Estimates for ideal, clean interfaces

1. hexagonal YCu5(10-10)/HfO2(010) (Pbca) junction: surrogate r²SCAN+rVV10 (remark: this method failed a lab check: work of separation) work of separation 1.9 J/m²